Learned estimates of DFT results for known or invented materials (not calculations).

Formula & Method & Density [g cm⁻³] \\
\hline
amorphous Ge52Si10Se21Ga17 & an ML model of a learned potential & 4.7 \\
amorphous 88.9GeO2-7.8Al2O3-3.3Ta2O5 (mol%) & an ML model of a learned potential & 3.4 \\